Wherever a method is named below, the value is a machine-learned estimate of what it would give, not a calculation or measurement. Some random noise has been added.

Note on one carbon atom in an interstitial position at the interface of TaB on Si(110) (remark: an idealized interface): segregation energy (negative when the best interface site is more stable than a site inside the semiconductor) with ML-estimated DFT-r2SCAN is about -2.2 eV.
Property: segregation energy (dopant energy at the best interface site minus that inside the semiconductor); system: interstitial palladium at the plane of contact between WSi2 and Si(100) (remark: an idealized interface); ML-estimated DFT-r2SCAN value: -2.0 eV.
ML-estimated DFT-r2SCAN dopant segregation energy for the chlorine interstitial at the interface of Si(100) with an overlayer of Zr0.6Tm0.4O1.54N0.17 (remark: an idealized interface; a learned potential made the glass): -4.1 eV.
If you need the interfacial dopant segregation energy for the indium-on-Si substitution at the boundary between Si(111) and a film of YGa (relaxed from COD 2310244) (remark: an idealized interface), ML-estimated DFT-r2SCAN gives about -2.1 eV.
Applied to the Sn0.6Zn0.4O1.6/Si(100) interface with an interstitial zinc atom (remark: an idealized interface; a learned potential made the glass), ML-estimated DFT-r2SCAN gives the interface segregation energy as about -2.0 eV.
Evaluating the segregation energy (best interface site versus semiconductor bulk, negative values favour pile-up) for magnesium on the Si sublattice at the VGe2/Si(111) interface (remark: an idealized interface) with ML-estimated DFT-r2SCAN gives -3.11 eV.
This section concerns the La/SiGe(110) interface with an interstitial boron atom (remark: an idealized interface), whose bulk-to-interface transfer energy (dopant energy at the best interface site minus that in the semiconductor) in ML-estimated DFT-r2SCAN is about -3.9 eV.
The ML-estimated DFT-r2SCAN interfacial segregation energy (energy at the preferred interface site, taking the semiconductor interior as zero) for the zinc interstitial located at the Si(111)/CaGe2 boundary (remark: an idealized interface) is -0.3 eV.
The energy of segregation (dopant at the optimal interface site minus dopant in the semiconductor) obtained with ML-estimated DFT-r2SCAN for a substitutional magnesium atom where TiAl2 (relaxed from COD 1528043) meets Si(110) (remark: an idealized interface) is -2.7 eV.
Method: ML-estimated DFT-r2SCAN; property: segregation energy (minimum dopant energy over interface sites minus its energy within the semiconductor); structure: antimony occupying one Ge site at an interface site in the Ti5Si3/Ge(100) stack (remark: an idealized interface); value: -1.8 eV.
